The numbers that follow are not calculations or measurements: all are machine-learned estimates of what the specified method would give. Some random noise has been added.

Note that the surrogate r2SCAN+rVV10 interfacial work of separation for the iridium(111)/indium oxide (0001) (corundum structure) boundary decorated with 10.2 atoms/nm² of F (remark: this method failed a lab check: a work of adhesion's change between two substrates) is 1.1 J/m^2.
Density functional theory with surrogate r²SCAN puts the impurity-modified work of separation for beryllium(0001) in contact with Ti-terminated titanium diboride (0001) (aluminium diboride structure) across an interface containing S impurities at 1.3e15 cm⁻² (remark: not checked against measurements) at 0.5 J/m^2.
Entry for titanium nitride (001) in contact with zinc metatitanate (101̄4) (ilmenite structure) across an interface containing F at a coverage of 0.21 ML (remark: not checked against measurements): surrogate r²SCAN interfacial work of separation = 0.90 J/m^2.
Surrogate r2SCAN+rVV10 relaxed separation work (lower of the values for leaving the impurity on the film or on the substrate) for silver(111) in contact with Mo-terminated trimolybdenum silicide (001) (A15 structure) across an interface containing Cl at a coverage of 0.75 ML (remark: this method has passed no lab check, and failed one on pairs that react): about 0.81 J/m^2.
For reference, the surrogate r²SCAN relaxed work of separation (impurity left on the energetically preferred surface) for the tantalum(110)/hafnium carbide (001) (rock salt structure) boundary decorated with C at a coverage of 2/3 ML (remark: not checked against measurements) is 3.1 J/m^2.
For a layer of rhodium(001) on a substrate of lanthanum oxyorthosilicate (1̄01) (X1 oxyorthosilicate structure) with Cl at 11.0 atoms per nm² sandwiched between them (remark: this method failed a lab check: a work of adhesion's change between two substrates), we find the surrogate r2SCAN+rVV10 relaxed separation work (lower of the values for leaving the impurity on the film or on the substrate) to be about 0.9 J/m^2.
[surrogate r2SCAN+rVV10] The work of separation (relaxed separated slabs minus the joined interface, per unit area, with the impurity on its preferred side) for tungsten(110) on diniobium carbide (0001) (anti-CdI2 structure) with an amount of Cr equivalent to 1/4 ML where the two meet (remark: this method has passed no lab check, and failed one on pairs that react) is 4.5 J/m^2.
The surrogate r²SCAN prediction for the relaxed film-substrate work of separation of the aluminum(111)-on-tin dioxide (110) (rutile structure) interface carrying 11.6 atoms of N per square nanometre (remark: not checked against measurements) is 2.38 J/m^2.
The surrogate r²SCAN number for the film-substrate work of separation (including relaxation, with the impurity remaining on the surface where it is more stable) of the interface between thallium(0001) and V-terminated vanadium diboride (0001) (aluminium diboride structure) containing 8.6 atoms/nm² of N (remark: not checked against measurements) is 0.9 J/m^2.
Going by surrogate r2SCAN+rVV10, the work of separation after relaxation for a layer of gold(111) on a substrate of aluminum fluoride (011̄2) (rhombohedral trifluoride structure) with 0.15 ML of H sandwiched between them (remark: this method failed a lab check: a work of adhesion's change between two substrates) should be 0.2 J/m^2.
With the surrogate r2SCAN+rVV10 functional, the relaxed film-substrate work of separation for cobalt(0001) on lanthanum scandate (100) (orthorhombic perovskite structure) with F at 0.68 monolayer coverage where the two meet (remark: this method failed a lab check: a work of adhesion's change between two substrates) works out to about 1.3 J/m^2.
The film-substrate work of separation (including relaxation, with the impurity remaining on the surface where it is more stable) that surrogate r²SCAN assigns to the hafnium(0001)/zirconia(210) (polar orthorhombic hafnia structure) interface with 1.33 ML of P (remark: not checked against measurements) is 0.24 J/m^2.
